1. GaBaFe4 [Cmcm]: ML-r²SCAN absorption of a small sphere in water (700 to 1350 nm) 5.6 μm²/μm³